Estimated by a model fitted to DFT

ML-predicted r2SCAN gives Cu atom at an interstitial site in charge state +2 in 3C-SiC a rate-limiting migration barrier of 1.95 eV.

ML-HSE06 predicts that an interstitial F atom as a nearest neighbour of the Fe_i defect in sapphire (Al2O3) has a E_B (neutral) of 4 eV.

estimated r2SCAN gives vanadium diffusing interstitially in LaAlO3 (lanthanum aluminum oxide) (space group R-3c) (rhombohedral, 2+ charge state) a migration barrier of 2.32 eV.

surrogate HSE06 predicts that La substituting for Hf as a nearest neighbour of As on the O sublattice in polar orthorhombic HfO2 has a neutral binding energy of 2.38 eV.

ML-predicted HSE06 predicts that the Al_Ge-Ti_Ge pair in rutile GeO2 has a charge-neutral pair binding energy of 0.07 eV.

ML-estimated HSE06 gives the P_Zn-K_i pair in zinc-blende ZnSe a binding energy of the pair in charge state +2 of -0.14 eV.

ML-HSE06 gives an interstitial K atom next to Zn at a site normally held by Zr in HfZrO4 (space group Pc) (an ordered alloy) (remark: shallow levels aren't counted) a thermodynamic charge transition level (+1/0) from the valence band of 0.94 eV.

ML-predicted HSE06 predicts that an extra Cu atom between lattice sites adjacent to interstitial Ni in c-Si has a binding energy with pair and constituents neutral of 0.18 eV.

estimated r2SCAN predicts that Sb on interstitial sites [-1] in zinc-blende BAs has a migration enthalpy of 1.64 eV.

ML-predicted HSE06 gives interstitial C and a single Sn vacancy on neighbouring sites in litharge-type SnO a stabilization energy of the pair in v_Sn(-2) + C_i(+2) → v_Sn–C_i(0) of 2.92 eV.

surrogate HSE06 gives a nearest-neighbor pair of K on the Si site and As replacing a Si atom in α-quartz SiO2 (space group P3221) a neutral binding energy of 4.54 eV.

estimated HSE06 predicts that the nearest-neighbour pair of Ca occupying one Mo site and an extra Ni atom between lattice sites in bulk 2H-MoS2 has a defect-pair binding energy for Ca_Mo(-2) + Ni_i(+1) → Ca_Mo–Ni_i(-1) of 1.15 eV.

estimated r2SCAN gives the interstitial W atom, q = +4 in GaAs (space group F-43m) (zinc-blende) a migration barrier of 1.81 eV.

surrogate HSE06 gives the first-neighbour pair formed by B at a site normally held by Ga and Ag substituting for Ga in zinc-blende GaP a binding energy when E_F lies at mid-gap of 0.16 eV.

ML-estimated r2SCAN predicts that Br interstitial in charge state +3 in In2O3 (space group Ia-3) (bixbyite) has a migration enthalpy of 1.44 eV.

ML-predicted HSE06 gives the As_In substitutional defect paired with a single C atom replacing In at nearest-neighbour distance in zinc-blende InP a charge-conserving binding energy for As_In(0) + C_In(-1) → As_In–C_In(-1) of 0.6 eV.

surrogate HSE06 gives a Cu_i interstitial paired with interstitial F in rock-salt MgO a binding energy (positive if they attract) (Cu_i(+1) + F_i(-1) → Cu_i–F_i(0)) of 0.82 eV.

ML-predicted HSE06 predicts that interstitially diffusing Ta in the +4 charge state in La2O3 (hexagonal) has a migration energy of 1.83 eV.

ML-predicted HSE06 gives the Be_i-Be_i complex in wurtzite GaN a pair binding energy (Be_i(+2) + Be_i(+2) → Be_i–Be_i(+4)) of -1.53 eV.

surrogate r2SCAN predicts that W_i with charge +1 in Ga2O3 (space group C2/m) (β-phase) has a hopping barrier for long-range diffusion of 0.94 eV.

estimated r2SCAN predicts that Mg_int in charge state +2 in tetragonal ZrO2 has a diffusion barrier of 2.09 eV.

ML-estimated DFT-HSE06 gives a vanadium interstitial defect next to a N-site vacancy in beta-Si3N4 (remark: shallow levels aren't counted) a (1+/0) donor level above the valence band of 2.56 eV.

estimated HSE06 gives the V_Zn-Mn_i pair in zincite (ZnO) a binding energy of the neutral pair of 6.1 eV.

ML-HSE06 predicts that P atom at an interstitial site, q = +5 in Y2O3 (space group Ia-3) (bixbyite) has a migration enthalpy of 2.58 eV.

surrogate r2SCAN gives Pt on N moving with a neighbouring V_N in rock-salt TiN an activation energy for migration of 4.2 eV.

surrogate HSE06 gives Si interstitial in charge state 0 in WSe2 (space group P63/mmc) (bulk 2H) a migration barrier of 0.9 eV.

ML-r2SCAN gives migration of interstitial N in ZnTe (space group F-43m) (zinc-blende, charge -2) a diffusion barrier of 1.15 eV.

estimated HSE06 predicts that the first-neighbour pair formed by Ge occupying one Sc site and one Cu atom in an interstitial position in cubic Sc2O3 (space group Ia-3) has an equilibrium binding energy at mid-gap of 0.24 eV.

estimated HSE06 gives C on N's site next to interstitial Mn in wurtzite AlN a binding energy associated with C_N(-1) + Mn_i(+2) → C_N–Mn_i(+1) of 2.35 eV.

ML-predicted HSE06 predicts that a nearest-neighbor pair of Cd in place of one Si atom and a C atom occupying an O site in Si2N2O (space group Cmc21) (remark: shallow levels aren't counted) has a +2/+1 ionization level above the VBM of 1.01 eV.

surrogate r2SCAN gives Sb on the Ge site paired with a Ge vacancy in charge state 0 in Ge (diamond-cubic) a hopping barrier for long-range diffusion of 0.92 eV.

ML-estimated HSE06 predicts that a complex of Si substituting for Ga and a N_i interstitial in crystalline InGaZnO4, with Ga and Zn ordered in rows has an energy released by the reaction Si_Ga(+1) + N_i(-1) → Si_Ga–N_i(0) of 0.85 eV.